Estimated by a model fitted to DFT

| Crystal | Method | Remark | Work of separation (WoS) [J/m2] |
|---|---|---|---|
| film of LaRu$_2$(100) on Al(100) | ML-r2SCAN+rVV10 | - | 3.68 |
| Pm-3m VRh3(110) on Pm-3m SrTiO3(100) | ML-r2SCAN+rVV10 | this method failed a lab check: work of separation | 2.53 |